Predictions of a model fitted to DFT:

the interface of Mg0.75Cd0.25S with Mg0.5625Cd0.4375Se on a (001) InAs substrate was studied in ML-HSE06 with spin–orbit coupling (remark: this method failed a lab check), where its hole barrier from the first layer into the second equals -0.50 eV. The In(i) defect in monoclinic Ba3In2As4 (C2/c) was studied in ML-DD-RSH-CAM (remark: further charges may be stable), where its transition level above valence band (0/-1) equals 1.29 eV.